Approximate values: calculated results with some random noise added.

Turning to a-Zr0.50Si0.50/Si interface model 1 with In_Si in plane 2 (site 3, 4 Si in the first shell), the approximate r2SCAN (VASP, relaxed) segregation energy from the bulk amounts to about -0.7 eV.
For substitutional P on Si site 3 (4 Ti and 2 Si neighbors) in layer 1 of the a-Ti0.50Si0.50/Si interface (sample 7), the segregation energy from the bulk at the approximate HSE06+SOC level of theory is -1.6 eV.
For a system consisting of the As-on-Si substitution with 1 Ti, 1 Ge and 2 Si neighbours at the a-Ti0.50(Si,Ge)0.50-on-Si0.5Ge0.5 contact (layer 1, site 3, sample 1), the approximate r2SCAN (VASP, relaxed) segregation energy from the bulk is about -1.10 eV.
The segregation energy from the bulk obtained with approximate HSE06+SOC for Al for Si in plane 3 (site 1, with 2 Ge and 2 Si as neighbours) at a contact of amorphous Ti0.50(Si,Ge)0.50 on Si0.5Ge0.5, sample 2 is -0.5 eV.
System: the antimony dopant replacing silicon at film site 1, next to 1 Ti and 3 Si atoms, in sample 10 of an amorphous Ti0.50Si0.50 contact to silicon; functional: approximate r2SCAN (Ansatz, unrelaxed, k points: 2, spin orbit: False); segregation energy from the bulk: -0.6 eV.
The predicted segregation energy from the bulk for Sn for Si in plane 2 (site 2, with 4 Si as neighbours) at a contact of amorphous Ti0.33Si0.67 on Si, sample 4, using approximate r2SCAN (VASP, unrelaxed), is about 0.1 eV.
